Machine-learning estimates, not calculations

According to ML-HSE06, a nearest-neighbor pair of a Zn_B substitution and a Be_B substitution in h-BN (remark: shallow levels aren't counted) has a ε(0/-1) referenced to the valence band edge of 1.33 eV. At the estimated HSE06 level, the B_In-P_O complex in bixbyite In2O3 shows a binding energy (positive if they attract) (between neutral defects) of 1.53 eV. At the ML-predicted HSE06 level, a single C atom replacing O as a nearest neighbour of Na occupying one Zn site in wurtzite ZnO (remark: shallow levels aren't counted) shows a location of ε(+3/+1) above the valence band edge of 1.02 eV. According to ML-HSE06, the nearest-neighbour configuration of the Be interstitial and interstitial Li in rutile GeO2 (space group P42/mnm) has a neutral-state association energy of 0.11 eV. According to surrogate HSE06, a single H interstitial in the first coordination shell of a single Li interstitial in monoclinic HfO2 has a pair binding energy for a Fermi level at the conduction band's bottom of 0.06 eV. According to ML-predicted HSE06, the B_Zr-Ga_Zr pair in HfZrO4 (space group Pc) (an ordered alloy) has a charge-conserving binding energy for B_Zr(-3) + Ga_Zr(-1) → B_Zr–Ga_Zr(-4) of 0.26 eV. According to ML-HSE06, the nearest-neighbour configuration of the Se_S substitutional defect and La occupying one Mo site in bulk 2H-MoS2 (remark: shallow levels aren't counted) has an energy of the +1/0 transition above the valence band top of 0.12 eV. At the estimated HSE06 level, a nearest-neighbor pair of a tin atom occupying a carbon site and phosphorus substituting for carbon in 4H-SiC shows a complex binding energy with E_F at the valence band's top of -0.67 eV. According to ML-r2SCAN, diffusing Te interstitials with charge +2 in SnO2 (rutile) has a migration barrier of 1 eV. According to surrogate HSE06, P occupying one Si site directly beside the Zn_Si substitutional defect in alpha-quartz SiO2 (space group P3221) (remark: shallow levels aren't counted) has an energy of the -1/-3 transition above the valence band top of 7.52 eV. At the ML-estimated HSE06 level, a nearest-neighbor pair of a F atom at an interstitial site and Lu in place of one Ti atom in anatase TiO2 (space group I41/amd) shows a binding energy (positive if they attract) (Fermi level at the conduction band's bottom) of 0.27 eV. At the ML-estimated r2SCAN level, Sc on the Ga site paired with a Ga vacancy in the +3 charge state in GaSb (zinc-blende) shows a migration barrier of 1.67 eV.